Machine-learning estimates, not calculations

cubic Li2S (110)/trigonal Si3N4 (10-10) junction
functional: ML-predicted r2SCAN+rVV10
work of separation: 1.85 J/m²

hexagonal AuSn (10-10)/cubic BaS (100) junction
functional: ML-predicted r2SCAN+rVV10
remark: this method failed a lab check: work of separation
work of separation: 0.69 J/m²

cubic Bi2Ir2O7 (110)/cubic Ca2Ta2O7 (110) junction
functional: ML-predicted r2SCAN+rVV10
remark: this method failed a lab check: work of separation
work of separation: 2.98 J/m²

Imm2 Cu2SnTe3(101) on Pmmn RuB2(001)
functional: ML-predicted r2SCAN+rVV10
work of separation: 2.39 J/m²

orthorhombic BaBr2 (100)/cubic Ca3BiN (100) junction
functional: ML-predicted r2SCAN+rVV10
work of separation: 0.87 J/m²

TiSi2 (010) [Cmcm]/hexagonal V2AlC (0001) junction
functional: ML-predicted r2SCAN+rVV10
work of separation: 5.1 J/m²

orthorhombic Cu3AsS4 (110)/trigonal BaZnO2 (0001) junction
functional: ML-predicted r2SCAN+rVV10
work of separation: 0.94 J/m²

cubic Nb3Ge (110)/cubic ZnS (110) junction
functional: ML-predicted r2SCAN+rVV10
remark: this method failed a lab check: work of separation
work of separation: 2.48 J/m²

cubic YZn (100)/rhombohedral PtCoO2 (0001) junction
functional: ML-predicted r2SCAN+rVV10
work of separation: 6.1 J/m²

P2/c ScTaO4(110) on R-3m RbLuSe2(10-14)
functional: ML-predicted r2SCAN+rVV10
work of separation: 0.6 J/m²

Fm-3m Cu(100) on Pmn21 Cu2HgSiS4(010)
functional: ML-predicted r2SCAN+rVV10
remark: this method failed a lab check: work of separation
work of separation: 1.2 J/m²

cubic Th (111)/cubic PrB6 (111) junction
functional: ML-predicted r2SCAN+rVV10
work of separation: 2.44 J/m²

P63/mmc Mg(0001) on I-4 Zr3Te(101)
functional: ML-predicted r2SCAN+rVV10
work of separation: 1.61 J/m²

Fm-3m ThGe(100) on C2/m CuAl(11-2)
functional: ML-predicted r2SCAN+rVV10
work of separation: 2.02 J/m²

Fm-3m ThN(100) on P-3m1 La2O3(01-11)
functional: ML-predicted r2SCAN+rVV10
remark: this method failed a lab check: work of separation
work of separation: 1.56 J/m²

orthorhombic Pd3Te2 (010)/cubic ZrIr3 (100) junction
functional: ML-predicted r2SCAN+rVV10
work of separation: 3.43 J/m²